Q: What does ML-r2SCAN+rVV10 give for BeC [P6₃/mmc]?
A: The R at the reflectance dip is 24 %.

Task: estimate the ML-r2SCAN+SOC result for K10Te4IBr [R-3c].
Answer: linear spin-splitting coefficient for holes 0.000 eV Å

Q: What does ML-r2SCAN give for Co₄Cu₈Ga₃V₃ [C2/m]?
A: The magnetisation μ0M is 0.01 T.

Q: What does ML-r2SCAN+rVV10 give for Bi₂Se₃(0001) deposited on SiS₂(100)?
A: The interface dipole barrier is 0.1 eV.

Q: What does ML-r2SCAN give for FeSe₄Y₂ [Fd3̄m]?
A: The E(VB) − E(VB−1) in the spin channel of the valence-band maximum is 0.04 eV.

Task: estimate the ML-r2SCAN shifted to the HSE06 gap result for LiSmP4O12 [C2/c].
Answer: absorption coefficient at 589 nm from direct transitions 0 per μm

Q: What does ML-r2SCAN give for Ca₃O₁₄P₂TeZn₃ [P321]?
A: The c-axis electron effective mass is 0.5 m0.

Q: What does ML-r2SCAN give for As₈Mg₃Si₆ [R3̄m]?
A: The vibrational free energy at 100 K is 38 meV/atom.

Q: What does ML-r2SCAN give for Ba₆GeO₈ [Fm3̄m]?
A: The density-of-states mass of conduction electrons is 0.4 m0.

Q: What does ML-r2SCAN+rVV10 shifted to the HSE06 gap give for Ga₂HgSSe₃ [P1]?
A: The absorption coefficient at 589 nm from direct transitions is 1 per μm.

Task: estimate the ML-r2SCAN result for Ba2RaB6O12 [R-3c].
Answer: vibrational free energy at 100 K 102 meV/atom

Q: What does ML-r2SCAN give for BaCa₂O₁₂Y₆ [P6̄]?
A: The mean phonon frequency is 294 cm⁻¹.

Q: What does ML-r2SCAN give for a (101̄)-oriented O₆Sb₂Sr surface [C2/m]?
A: The directionally averaged tensile surface stress is 1.3 N/m.

Task: estimate the ML-r2SCAN result for Ca13Pd2 [C2/m].
Answer: abs. cross section per particle volume (small sphere in water, 700–1350 nm) 5.4 μm²/μm³

Q: What does ML-r2SCAN give for Al₄Rh₄Sr₃ [Immm]?
A: The volume is 21 A^3/atom.

Q: What does ML-r2SCAN give for Ba₄FeGaRu₄ [C2/c]?
A: The second-order elastic constant C44 is 12 GPa.